Rough figures, taken from calculations and perturbed at random.

The approximate HSE06 number for the pair binding energy (Y_Al× + V_Al× ⇌ (Y_Al-V_Al)×, energy released on pairing) of a complex of an aluminum-site vacancy and yttrium on the aluminum site in w-AlN (remark: Y_Al–v_Al can rearrange into a lower defect; v_Al can rearrange into a lower defect) is 0.6 eV.
Within the approximate r2SCAN approximation, the E(solute at interface) − E(solute in bulk AlN) for Fe in place of Al or Ga at the interface of AlN on GaN(0001) (2.85×10¹⁴ per cm²) takes the value -0.1 eV.
Approximate r²SCAN+rVV10 with HSE06 band edges predicts the electron barrier from MoS₂ into Bi₂Te₂Se for a Bi₂Te₂Se/MoS₂ van der Waals heterostructure to be -1.0 eV.
With approximate PBE0, the metastable donor level (0/+) above E_v for a complex of an oxygen-site vacancy and silver on the zinc site in wurtzite ZnO is 2.1 eV.
Approximate r²SCAN with hybrid band edges puts the valence-edge offset (barrier for holes from GaN into ZrO₂) for the ZrO₂/GaN interface (remark: a learned potential made the glass) at 0.6 eV.
Method: approximate r²SCAN+rVV10 with HSE06 band edges; property: hole barrier from In₄Se₃ into SrTiO₃; structure: In₄Se₃(100) [Pnnm] on a SrTiO₃(100) [Pm3̄m] substrate; value: 1.82 eV.
With exchange and correlation described by approximate r²SCAN+rVV10 with HSE06 band edges, the hole barrier from CdPSe₃ into InOCl for an InOCl/CdPSe₃ van der Waals heterostructure (remark: this method failed a lab check: barrier for holes) is 2.54 eV.
At the approximate HSE06 + spin-orbit coupling level, the ΔE_seg (bulk reference) for antimony replacing silicon at site 2 (surrounded by 1 Ge and 3 Si) in atomic layer 3 of sample 4 of an amorphous Ti₀.₃₃(Si,Ge)0.67 contact on Si₀.₅Ge₀.₅ is -0.81 eV.
The Φ_Bp obtained with approximate r²SCAN+rVV10 with HSE06 band edges for LaMg₃(111) [Fm3̄m] on BN(0001) [P6₃/mmc] (remark: this method failed a lab check: a barrier's change between two metals on one substrate) is about 4.00 eV.
Checked the approximate r2SCAN donor level (0/+) above E_v for chlorine on the sulfur site in molybdenite (MoS₂) (No. 194) and got about 0.4 eV.
Result for a complex of yttrium on the zirconium site and magnesium on the zirconium site in monoclinic ZrO₂, approximate r2SCAN level, lowest obtained energy ΔE_min at 4.56 Å defect spacing and charge -3, measured from the closest-pair configuration: about 0.07 eV.
